These calculated values have been blurred a little, so none is exact

Task: estimate the approximate HSE06 hybrid DFT result for the (Ca_{Hf} + N_{O}) complex in baddeleyite-type hafnium dioxide.
Answer: trap level Et − Ev (+1/0) 1.96 eV